Throughout this document, values are a machine-learned model's estimates of what the named functional would produce, not calculations or measurements. Some random noise has been added.

Next is one Li atom in an interstitial position at the germanium (100) face beneath a layer of Y₅Si₃ (remark: an idealized interface), where ML-predicted r²SCAN puts the interface segregation energy (lowest-energy interface site minus semiconductor bulk site) at -0.9 eV.
In the ML-predicted r²SCAN description of an interstitial Hf atom at the silicon (100) face beneath a layer of amorphous Al₀.₆Ti₀.₄O₁.₇ (remark: an idealized interface; a learned potential made the glass), the segregation energy is about -2.8 eV.
What does ML-predicted r²SCAN give for the work of separation (relaxed separated slabs minus the joined interface, per unit area, with the impurity on its preferred side) of zinc (0001) bonded to tantalum hemicarbide (011̄2) (anti-CdI2 type) with Cl at a dose of 2.2e14 cm^-2 in between (remark: not checked against measurements)? 1.80 J/m^2.
In the case of the lead (001)/dimolybdenum carbide (111) (ζ-Fe2N type) interface with an amount of S equivalent to 0.33 ML (remark: this method has passed no lab check, and failed one on pairs that react), the relaxed interfacial work of separation from ML-predicted r2SCAN+rVV10 is 0.9 J/m^2.
If ML-predicted r2SCAN+rVV10 is used for the cerium (001)/tantalum disilicide (101̄1) (C40 type) interface after the addition of O at an areal density of 9.0 nm^-2 (remark: this method has passed no lab check, and failed one on pairs that react), the resulting relaxed adhesion energy (work per area to split the interface, minimized over which surface keeps the impurity) is 1.4 J/m^2.
As for the tantalum (110)/hafnium oxide (1̄11) (baddeleyite structure) interface with C at an areal density of 9.2 nm^-2 (remark: this method failed a lab check: a work of adhesion's change between two substrates), the work of separation (relaxed, with the impurity staying on whichever surface gives the lower energy) with ML-predicted r2SCAN+rVV10 comes out at about 1.5 J/m^2.
The ML-predicted HSE prediction for the binding energy (positive if they attract) (between neutral defects) of an interstitial tungsten atom next to an aluminum dopant on a gallium site in GaP (gallium phosphide) is 0.75 eV.
With exchange and correlation described by ML-predicted HSE, the pair binding energy for neutral pair from neutral constituents (positive = bound) for the Ta-Be pair (Ta_i–Be_Ti) in tetragonal STO is 8.4 eV.
Modelling the O_{Ge}–V_{Si} center in zinc-blende Si0.5Ge0.5 (F-43m, an ordered alloy) with ML-predicted HSE, one finds that the complex binding energy (neutral defects, positive means attraction) is 1.8 eV.
In this work, the segregation energy for one Ru atom in an interstitial position at the buried interface of niobium monoboride-covered germanium (111) (remark: an idealized interface) at the ML-predicted r²SCAN level is -2.2 eV.
